Estimates, from a fitted model

For each compound: ML-estimated total thermal conductivity [W/(m K)]; ML-estimated Debye temperature [K]
cubic potassium samarium iodide K3SmI6 (Fm-3m) | 0.60 112
AgY(SO4)2 | 1.6 354
SmSr4Si2B3O14 | 2.0 516
In2Na10SiTe10 | 0.61 153
lanthanum vanadium iridium oxide LaV3IrO11 | 2.3 331
sodium niobium selenide Na3NbSe4 | 0.9 174
Ca2.958Mn0.003Fe0.099Al1.94Si2.85Ge0.15O12 | 6.6 809
AgGeClBr4 | 0.32 125
thallium hydride TlH | 20 107
silver cobalt sulfide AgCoS2 | 3.5 272
Cu3NbS3.09Se0.91 | 3.0 283
AlCa3O4F | 3.0 598
orthorhombic potassium bismuth oxide K4Bi2O5 (Pnna) | 1.3 214
monoclinic RbYW2O8 (C2/c) | 2.9 316
SiAs4Se4 | 1.1 172
Na6Te2Pt | 1.8 212
intermetallic CeMg2Bi2 | 3.4 201
calcium barium nickel phosphide CaBaNiP2 | 13 295
monoclinic aluminum gallium bromide Al0.98Ga0.02Br3 (P21/c) | 1.0 113
Sc0.79Yb1.21Si2O7 | 4.4 542
cesium tin bromide CsSn3Br7 | 0.39 127
strontium magnesium telluride SrMg2Te3 | 1.8 229
TlNaTe | 0.52 126
Sc0.95Yb1.05Si2O7 | 4.8 554